Estimated by a model fitted to DFT

Compound  Symmetry  Case  Functional  Result
bixbyite In2O3  -  P on In's site next to Zn on In's site  ML-estimated HSE06  complex binding energy with E_F at mid-gap 1.11 eV
wurtzite GaN  P63mc  Ca on Ga's site next to interstitial vanadium (V, which isn't a vacancy)  estimated HSE06 hybrid DFT  complex binding energy (neutral defects, positive means attraction) 3.37 eV
ZB InP  -  nearest-neighbour pair of Hf on the In sublattice and the Nb_In substitutional defect  surrogate HSE06  energy lowering upon pairing, Hf_In(+1) + Nb_In(+2) → Hf_In–Nb_In(+3) -0.56 eV
silicon  -  Fe_i-Mn_i pair  ML-predicted HSE06  energy released by the reaction Fe_i(0) + Mn_i(0) → Fe_i–Mn_i(0) 0.57 eV